Estimates, from a fitted model

Columns: ML-estimated shear modulus [gigapascals]; ML-estimated formation enthalpy [eV atom⁻¹]; ML-estimated Young modulus [GPa]; ML-estimated volume per atom [Å³ per atom]; ML-estimated thermal conductivity [W/m·K]
As1 Cd1 Ce1 N1 43 -1.01 109 19.70 2.75
Al2 Ge3 S12 Sr3 23 -1.34 59 23.7 1.35
Ba1 Mg1 Mo2 O12 Si2 47 -2.69 119 13.05 2.64
Cr1 O5 Sn1 25 -1.66 62 14.97 4.66
Pt0.52Ta0.48B2 150 -0.46 370 9.42 27.0
Si1 Yb1 46 -0.73 114 21.4 14.9
Cs1 Cu1 F3 16 -2.37 43.5 16.98 1.28
MoCV 140 -0.34 353 11.55 35.9
O4 Si1 Sn1 78 -2.50 195 11.61 19.6
B1 Co1 Cr1 170 -0.34 417 9.16 14.1
Al1 Ge1 Ta2 90 -0.34 226 16.47 20.6
Ni4Sn5.2Sb6.8 43 -0.22 111 22.6 25.9
Al1 C4 Si1 Zr6 120 -0.96 280 15.22 19.2
La1 Mn4 Sn8 39 -0.24 97 21.4 7.2
Sn1 Zn2 26 -0.01 66 20.9 51
As4 F1 Rb1 S6 11 -0.56 26.5 24.6 0.95